{"compound": "hexagonal Co₆MnGe", "space_group": "P6̄m2", "method": "ML-r2SCAN meta-GGA", "spectral width of the hyperbolic regime [eV]": 0.00}
{"compound": "SrBiSb", "space_group": "Cmmm", "method": "ML-r2SCAN+rVV10", "spectral width of the hyperbolic regime [eV]": 0.58}
{"compound": "hexagonal IrOs₃Sc₂", "space_group": "P6₃/mmc", "method": "ML-r2SCAN meta-GGA", "spectral width of the hyperbolic regime [eV]": 0.00}
{"compound": "orthorhombic Au₂Pt₁₈AgNb₃", "space_group": "I2₁2₁2₁", "method": "ML-r2SCAN meta-GGA", "spectral width of the hyperbolic regime [eV]": 0.00}
{"compound": "tetragonal SnCoMgLa₂", "space_group": "P4/mmm", "method": "ML-r2SCAN meta-GGA", "spectral width of the hyperbolic regime [eV]": 0.00}
{"compound": "monoclinic Rh₂Sr₃Ge₄", "space_group": "C2/m", "method": "ML-r2SCAN+rVV10", "spectral width of the hyperbolic regime [eV]": 0.00}
{"compound": "orthorhombic Rh₄PdGa₃Ti₈", "space_group": "Cmmm", "method": "ML-r2SCAN meta-GGA", "spectral width of the hyperbolic regime [eV]": 0.00}
{"compound": "tetragonal Tl₇Cs₂", "space_group": "I4/mmm", "method": "ML-r2SCAN meta-GGA", "spectral width of the hyperbolic regime [eV]": 0.00}